ML-r²SCAN gives Y11Lu5O24 (P1) a maximum effective transverse piezoelectric stress constant of a clamped thin film of 0.028 C/m².
ML-r²SCAN+rVV10 and r²SCAN gives Mg2ZnOS2 (Cmc21) a maximum effective transverse piezoelectric stress constant of a clamped thin film of 0.7 C/m².
ML-r²SCAN gives GaPt2Zr2Sb (I-42d) a maximum effective transverse piezoelectric stress constant of a clamped thin film of 0.19 C/m².
ML-r²SCAN gives AcCuZnAs2 (P3m1) a maximum effective transverse piezoelectric stress constant of a clamped thin film of 0.6 C/m².